Estimates for ideal, clean interfaces

| formula | theory | remark | work of separation [J/m²] |
|---|---|---|---|
| Fm-3m Al(100) on P63/mmc C(0001) | ML-predicted r2SCAN+rVV10 | - | 0.29 |
| orthorhombic PtSi(011) covered by fcc Rh(100) | ML-predicted r2SCAN+rVV10 | - | 4.2 |
| cubic BaF2(110) covered by tetragonal RbN3(001) | ML-predicted r2SCAN+rVV10 | - | 0.47 |
| β-KBiS2(11-20) covered by hexagonal WSe2(0001) | ML-predicted r2SCAN+rVV10 | - | 0.33 |
| R-3m PdCoO2(0001) on Fm-3m Cu(110) | ML-predicted r2SCAN+rVV10 | - | 4.15 |
| orthorhombic SrSn(010) covered by monoclinic Pd5B2(201) | ML-predicted r2SCAN+rVV10 | - | 2.01 |
| Fm-3m Au(111) on F-43m LuNiSb(100) | ML-predicted r2SCAN+rVV10 | this method failed a lab check: work of separation | 2.37 |
| anti-Ruddlesden-Popper Ca4P2O(001) covered by C15 PrMg2(100) | ML-predicted r2SCAN+rVV10 | this method failed a lab check: work of separation | 1.29 |
| Fe(110)–ReB2(10−10) interface | ML-predicted r2SCAN+rVV10 | this method has passed no lab check, and failed one on pairs that react | 5.05 |
| orthorhombic Sb2S3(100) covered by cubic MgAu(111) | ML-predicted r2SCAN+rVV10 | this method failed a lab check: work of separation | 1.21 |
| Fm-3m Ni(110) on Fm-3m CaF2(111) | ML-predicted r2SCAN+rVV10 | this method failed a lab check: work of separation | 0.84 |
| ε-GaSe(0001) covered by tetragonal WSi2(110) | ML-predicted r2SCAN+rVV10 | this method failed a lab check: work of separation | 0.53 |
| rhombohedral RbYS2(10-14) covered by cubic Mg2Ge(110) | ML-predicted r2SCAN+rVV10 | - | 0.8 |
| orthorhombic Mg2SiO4(100) covered by tetragonal YPO4(110) | ML-predicted r2SCAN+rVV10 | - | 0.88 |
| rock-salt NaI(110) covered by hexagonal WC(10-10) | ML-predicted r2SCAN+rVV10 | this method failed a lab check: work of separation | 0.41 |
| Ga(010) on MgTiO3(10−14) (ilmenite structure) | ML-predicted r2SCAN+rVV10 | this method failed a lab check: a work of adhesion's change between two substrates | 0.63 |